Estimated by a model fitted to DFT

estimated r2SCAN+rVV10 run on cerium(111) on a Sr-terminated strontium hafnate (010) (orthorhombic perovskite structure) substrate (remark: this method failed a lab check: a work of adhesion's change between two substrates) finished: reversible work per unit area to separate the interface into two free surfaces = 1.32 J/m²